Approximate values: calculated results with some random noise added.

The approximate hybrid DFT (HSE06) number for the complex binding energy (neutral defects, energy released on pairing) of Au(Si)-C(i) in diamond cubic Si (remark: Au_Si–C_i can rearrange into a lower defect) is about 1.14 eV.
For a Σ19(116) grain boundary in Mo, second form, with C in hole 1, the approximate DFT (r2SCAN) GB segregation energy E_seg per defect is -1.52 eV.
With the approximate hybrid DFT (HSE06) functional, the migration energy (Em) for three-dimensional transport for silver interstitial migration in tetragonal ordered In0.5Ga0.5As (P-4m2, ordered zinc-blende, 1+ charge state) works out to 0.1 eV.
The approximate r2SCAN+rVV10 with HSE06 band edges result for the p-type Schottky barrier of the Pt2Te3(0001)/K2Pt(111) contact (remark: this method failed a lab check: a barrier's change between two metals on one substrate) is about 0.19 eV.
Modelling Zr migration by the interstitial mechanism in BeO (P63mc, wurtzite, charge +2) (remark: If the spin changes on the way, to 2 unpaired electrons, the barrier in r2SCAN could be as low as 1.98 eV) with approximate DFT (r2SCAN), one finds that the (0 0 1) in-plane migration barrier is about 2.17 eV.
